According to ML-r2SCAN+rVV10, MgAl$_{2}$O$_{4}$ (110) [Fd-3m] deposited on B$_{6}$O (01-12) [R-3m] (remark: this method failed a lab check) has an ideal work of separation (W$_{sep}$) of 2.66 J/m^2. At the ML-r²SCAN level, Mg and O on each other's sites in Ca$_{8}$Mg$_{12}$Zn$_{15}$O$_{35}$ [Cc] (charge: 0) shows an antisite pair formation energy (nearby sites) of 7.77 eV. According to ML-r2SCAN+rVV10 with HSE06 band edges, Pn-3m Cu2O(110) on I4mm Pb2ZrTiO6(110) [perovskite (100)] has a VBO (Cu$_{2}$O relative to Pb$_{2}$ZrTiO$_{6}$) of 1.39 eV. At the ML-r2SCAN+rVV10 level, a-Zn$_{0.76}$W$_{0.13}$Ga$_{0.11}$O$_{1.315}$ (remark: a learned potential made the glass) shows a material density of 5.90 g/cm³. At the ML-r2SCAN+rVV10 level, BaMg$_{2}$Sb$_{2}$ (0001) [P-3m1] deposited on Sc$_{3}$InN (110) [Pm-3m] (remark: this method failed a lab check) shows an ideal work of separation (W$_{sep}$) of 1.55 J/m^2. At the ML-r²SCAN level, PrHf [Pm-3m] (remark: without LO-TO splitting) shows a highest Γ-point phonon frequency of 117 cm-1. According to ML-r²SCAN, a dilute Ir solute in titanium [P6$_{3}$/mmc] has a solution energy relative to the elemental solute of -1.36 eV. According to ML-GGA-PBEsol, the (10-14) Na$_{2}$Zn$_{3}$ surface [R-3m] has an E$_{vac}$ − E$_{F}$ of 2.89 eV. According to ML-r2SCAN+rVV10 with HSE06 band edges, monolayer PbI2 on Rh(100) (remark: this method failed a lab check) has an electron Schottky barrier of 1.19 eV. At the ML-r²SCAN level, Ca$_{2}$Ga$_{3}$ [Fdd2] shows a formation energy per atom of -0.53 eV per atom. At the ML-r²SCAN level, PdSiF$_{6}$ [P-31c] shows an effective hole mass of 23.1 m_0. At the ML-HSE06 + spin-orbit coupling level, the AlGaAs (93.75% Al)/SiSn (12.5% Sn) interface, coherently strained to (001)-oriented GaAs (remark: this method failed a lab check) shows a CBO (Si$_{0.875}$Sn$_{0.125}$ relative to Al$_{0.9375}$Ga$_{0.0625}$As) of -0.37 eV. According to an ML model of a dielectric-dependent hybrid + spin-orbit coupling, the β-AlIn$_{0.5}$Ga$_{0.5}$O$_{3}$/β-AlGaO$_{3}$ interface, coherently strained to (001)-oriented β-In$_{0.25}$Ga$_{1.75}$O$_{3}$ (remark: this method failed a lab check) has a VBO (β-AlIn$_{0.5}$Ga$_{0.5}$O$_{3}$ relative to β-AlGaO$_{3}$) of 0.07 eV. At the ML-r2SCAN with HSE06's shift level, amorphous Ge33Ga20Se47 (remark: a learned potential made the glass; this method failed a lab check) shows an estimated Tauc gap of 0.88 eV. At the ML-r²SCAN level, the (101) Zr$_{2}$InSb$_{2}$ surface [P4/mbm] shows an E$_{ad}$ of H using r²SCAN of -0.67 eV. According to ML-r2SCAN, quasi-harmonic to first order, ordered Zr$_{3}$Si$_{2}$Se$_{0.25}$S$_{0.75}$ [Pmm2] has a direction-averaged linear expansion coefficient α$_{L}$(300 K) computed with the r2SCAN functional of 8.5 ×10⁻⁶ K⁻¹. At the ML-r²SCAN level, ordered Tm$_{2}$BeIn$_{1.5}$Ga$_{0.5}$O$_{7}$ [P1] (temperature: 300) shows an isotopically pure average lattice thermal conductivity at room temperature (r2SCAN, BTE) of 4.4 W/m·K. According to ML-r²SCAN, amorphous B$_{38}$Mo$_{5}$Nb$_{25}$Ti$_{32}$ alloy (remark: a learned potential made the glass) has a material density of 6.16 g/cm³. At the ML-r²SCAN level, ZnBeSe2 [I-42d] shows an isotopically pure average lattice thermal conductivity at room temperature (r2SCAN, BTE) of 19.3 W/m·K. At the ML-r2SCAN+U level, Cu$_{4}$Mn$_{3}$FeY$_{8}$O$_{20}$ [Pmm2] shows a shear modulus G of 50 GPa. According to ML-r2SCAN+rVV10 with HSE06 band edges, a N-on-O substitution ($\mathrm{N_{O}}$) in cubic antiperovskite K$_{3}$OI (in the growth that favours it most) (remark: further charges may be stable) has a formation energy with the Fermi level at midgap of 2.59 eV. According to ML-r2SCAN+rVV10 with HSE06 band edges, a ThGe (100) [Fm-3m]/LiF (100) [Fm-3m] stack (remark: this method failed a lab check) has an electron Schottky barrier of 4.97 eV. According to ML-r2SCAN+rVV10, Ce$_{3}$Au$_{3}$Sb$_{4}$ [I-43d] has an estimated E$_{g}$ of 0.49 eV. According to ML-r²SCAN, Hf3Ni4Ga2 [P-62m] has a bulk modulus of 167 GPa.